# Learned estimates of DFT results for materials that may not exist

monoclinic Ce2Be3ZnF16 in C2/m, monoclinic by ML-r2SCAN meta-GGA → minimum lattice contribution to the thermal conductivity 0.99 W/(m·K)
rhombohedral Zr4NbC5 in R-3m, rhombohedral by ML-r2SCAN meta-GGA (remark: probably metallic, and in good metals electrons carry most of the heat) → minimum lattice contribution to the thermal conductivity 1.95 W/(m·K)
C16H14BrN3O2 in P1 by ML-r2SCAN+rVV10 → minimum lattice contribution to the thermal conductivity 0.83 W/(m·K)
orthorhombic Lu6Si7H6Pt2 in Immm, orthorhombic by ML-r2SCAN meta-GGA (remark: probably metallic, and in good metals electrons carry most of the heat) → minimum lattice contribution to the thermal conductivity 0.95 W/(m·K)
orthorhombic RbCu2VS4 in Ama2, orthorhombic by ML-r2SCAN+rVV10 → minimum lattice contribution to the thermal conductivity 0.510 W/(m·K)
orthorhombic Ba2MnTeS2 in Pnma, orthorhombic by ML-r2SCAN+rVV10 → minimum lattice contribution to the thermal conductivity 0.479 W/(m·K)
tetragonal La12In3Bi in P4/mmm, tetragonal by ML-r2SCAN meta-GGA (remark: probably metallic, and in good metals electrons carry most of the heat) → minimum lattice contribution to the thermal conductivity 0.356 W/(m·K)
FeMoAlB2 in Amm2 by ML-r2SCAN meta-GGA (remark: probably metallic, and in good metals electrons carry most of the heat) → minimum lattice contribution to the thermal conductivity 2.14 W/(m·K)
cubic Ga3S4 in Fd-3m, cubic by ML-r2SCAN meta-GGA (remark: probably metallic, and in good metals electrons carry most of the heat) → minimum lattice contribution to the thermal conductivity 0.763 W/(m·K)
orthorhombic RhGa2Ge in Cmcm, orthorhombic by ML-r2SCAN meta-GGA (remark: probably metallic, and in good metals electrons carry most of the heat) → minimum lattice contribution to the thermal conductivity 0.803 W/(m·K)
CrV2O6 in C2/c by ML-r2SCAN+U → minimum lattice contribution to the thermal conductivity 1.18 W/(m·K)
tetragonal Ni29Al5P5 in P4mm, tetragonal by ML-r2SCAN meta-GGA (remark: probably metallic, and in good metals electrons carry most of the heat) → minimum lattice contribution to the thermal conductivity 1.54 W/(m·K)
triclinic Ca5PdSn4(BO3)10 in P-1, triclinic by ML-r2SCAN meta-GGA → minimum lattice contribution to the thermal conductivity 1.71 W/(m·K)
Sc4Re2PdZn in P1 by ML-r2SCAN meta-GGA (remark: probably metallic, and in good metals electrons carry most of the heat) → minimum lattice contribution to the thermal conductivity 0.792 W/(m·K)
hexagonal Y3LiIn5 in P-62m, hexagonal by ML-r2SCAN meta-GGA (remark: probably metallic, and in good metals electrons carry most of the heat) → minimum lattice contribution to the thermal conductivity 0.574 W/(m·K)
BaCaTaO6 in P312 by ML-r2SCAN meta-GGA (remark: probably metallic, and in good metals electrons carry most of the heat) → minimum lattice contribution to the thermal conductivity 0.770 W/(m·K)
BaLa2Mg3 in P4/mmm by ML-r2SCAN meta-GGA (remark: probably metallic, and in good metals electrons carry most of the heat) → minimum lattice contribution to the thermal conductivity 0.392 W/(m·K)
hexagonal Pd2AuGa in P6_322, hexagonal by ML-r2SCAN meta-GGA (remark: probably metallic, and in good metals electrons carry most of the heat) → minimum lattice contribution to the thermal conductivity 0.688 W/(m·K)
orthorhombic SrLaCoAs2Rh in Pnma, orthorhombic by ML-r2SCAN meta-GGA (remark: probably metallic, and in good metals electrons carry most of the heat) → minimum lattice contribution to the thermal conductivity 0.668 W/(m·K)
orthorhombic La2GeBi in Cmcm, orthorhombic by ML-r2SCAN+rVV10 (remark: probably metallic, and in good metals electrons carry most of the heat) → minimum lattice contribution to the thermal conductivity 0.419 W/(m·K)
tetragonal Y2CoPt3Sn4 in P-4m2, tetragonal by ML-r2SCAN meta-GGA (remark: probably metallic, and in good metals electrons carry most of the heat) → minimum lattice contribution to the thermal conductivity 0.499 W/(m·K)
orthorhombic CrCoAs2 in Pmn2_1, orthorhombic by ML-r2SCAN meta-GGA (remark: probably metallic, and in good metals electrons carry most of the heat) → minimum lattice contribution to the thermal conductivity 1.04 W/(m·K)
hexagonal BaSrNi4Si2 in P-6m2, hexagonal by ML-r2SCAN meta-GGA (remark: probably metallic, and in good metals electrons carry most of the heat) → minimum lattice contribution to the thermal conductivity 0.767 W/(m·K)
orthorhombic LuCu7Ge2Pt2S11 in Pmn2_1, orthorhombic by ML-r2SCAN meta-GGA → minimum lattice contribution to the thermal conductivity 0.744 W/(m·K)